Approximate values from a learned model for materials that may not exist (not calculations):

Al4As3P (space group Pmm2)
functional: ML-r2SCAN+rVV10 shifted to the HSE06 gap
photovoltaic efficiency limit of a 0.5 μm film from direct optical transitions: 6.4 %

Mn$_{2}$O(PO$_{4}$) (space group C2/c)
functional: ML-r2SCAN shifted to the HSE06 gap
photovoltaic efficiency limit of a 0.5 μm film from direct optical transitions: 24.5 %